Estimated by a model fitted to DFT

We ran ML-HSE06 on Mg on Al's site next to P on O's site in theta-Al2O3 and found that its pair binding energy at total charge -2 is -0.72 eV. We ran ML-predicted HSE06 on Cl on As's site next to O on As's site in zinc-blende GaAs (F-43m) and found that its energy lowering upon pairing, Cl_As(+2) + O_As(+1) → Cl_As–O_As(+3) is -0.18 eV. We ran surrogate HSE06 on the Zr_Mg-C_i pair in MgO (Fm-3m) and found that its binding energy at E_F = the valence band's top is -4.26 eV. When interstitial Fe directly beside Ca substituting for Zn in crystalline InGaZnO4, with Ga and Zn ordered in rows is calculated with ML-estimated HSE06, the binding energy (Fermi level at the conduction band's bottom) is 0.13 eV. We ran surrogate HSE06 on Y substituting for Ga next to a Mn atom at an interstitial site in wurtzite GaN and found that its binding energy (positive if they attract) (Y_Ga(0) + Mn_i(+2) → Y_Ga–Mn_i(+2)) is 0.23 eV. When a C_i interstitial beside Ag replacing a C atom in 4H-SiC is calculated with ML-HSE06, the fixed-charge binding energy (q = +2) is 2.9 eV. When an extra, interstitial Cu atom next to an extra, interstitial H atom in Si-I is calculated with estimated HSE06, the Fermi-level-dependent binding energy at the valence band's top is -0.21 eV. When the In-on-Hf substitution next to substitutional I on the O site in HfZrO4 (Pc) (an ordered alloy) is calculated with surrogate HSE06, the energy lowering upon pairing, I_O(+5) + In_Hf(+1) + h⁺ → I_O–In_Hf(+7) is 1.39 eV. We ran surrogate HSE06 on a single Li interstitial immediately neighbouring the As-on-S substitution in zinc-blende ZnS and found that its binding energy (positive if they attract) (between neutral defects) is 3.16 eV. When As occupying one Ge site as a nearest neighbour of the N_i defect in diamond-cubic Ge (Fd-3m) is calculated with ML-predicted HSE06, the complex binding energy for total charge +1 is 0.23 eV. When the As_O-Li_In complex in bixbyite In2O3 (Ia-3) is calculated with surrogate HSE06, the association energy for As_O(+3) + Li_In(-2) → As_O–Li_In(+1) is 4.19 eV. When Al on Zn's site next to interstitial Na in wurtzite ZnO (P63mc) is calculated with ML-estimated HSE06, the binding energy of the complex formed via Al_Zn(+1) + Na_i(+1) → Al_Zn–Na_i(+2) is -0.55 eV. We ran ML-HSE06 on P at an O site paired with substitutional Zn on the Ge sublattice in argutite (GeO2) and found that its binding energy (positive if they attract) (P_O(+3) + Zn_Ge(0) → P_O–Zn_Ge(+3)) is 4.9 eV. We ran ML-HSE06 on a complex of an antimony atom occupying a zirconium site and a potassium atom at an interstitial site in monoclinic ZrO2 and found that its energy released by the reaction Sb_Zr(+1) + K_i(+1) → Sb_Zr–K_i(+2) is 0.01 eV. When a complex of B on the Mo site and substitutional La on the Mo sublattice in molybdenite (MoS2) (P63/mmc) is calculated with surrogate HSE06, the defect-pair binding energy for B_Mo(-2) + La_Mo(-1) → B_Mo–La_Mo(-3) is 0.37 eV. We ran surrogate HSE06 on a Sb atom occupying a Ga site next to a V_O vacancy in β-Ga2O3 and found that its binding energy of the +4 complex is -1.5 eV.